Q: What does ML-r²SCAN with HSE06's shift give for amorphous Ta$_{0.96}$Sc$_{0.04}$O$_{2.46}$ (remark: a learned potential made the glass; this method failed a lab check)?
A: The predicted optical band gap (Tauc) is 4.67 eV.

Q: What does ML-r²SCAN give for rhombohedral Sc$_4$As$_3$Se (space group R$\bar{3}$m, rhombohedral)?
A: The bulk modulus B is 90 GPa.

Task: estimate the ML-r²SCAN result for tetragonal Ta$_5$Bi$_4$Pb$_5$ClO$_{23}$ (space group P4/mmm, tetragonal).
Answer: CBM effective mass 0.41 mₑ

Task: estimate the ML-HSE result for the perovskite ScRhO$_3$(210) surface (from the bulk band edges).
Answer: valence band maximum below the vacuum level 6.26 eV

Task: estimate the ML-GGA-PBEsol result for Y3UN4 (space group Cmmm).
Answer: predicted band gap 0.00 eV

Q: What does ML-HSE06 + spin-orbit coupling give for the Ga$_{0.25}$In$_{0.75}$As–Al$_{0.875}$Ga$_{0.125}$As$_{0.4375}$Sb$_{0.5625}$ heterointerface, strained to InAs (110) (remark: this method failed a lab check)?
A: The ΔE$_v$ (In$_{0.75}$Ga$_{0.25}$As relative to Al$_{0.875}$Ga$_{0.125}$As$_{0.4375}$Sb$_{0.5625}$) is -0.05 eV.

Task: estimate the ML-r²SCAN with hybrid band edges result for PScO$_4$ deposited on 4H-SiC (remark: a learned potential made the glass; this method failed a lab check).
Answer: ΔE$_c$ (PScO$_4$ minus 4H-SiC) 2.59 eV

Task: estimate the ML-r²SCAN+rVV10 result for monoclinic TlCu$_3$S$_2$ (space group C2/m, monoclinic).
Answer: predicted band gap 0.41 eV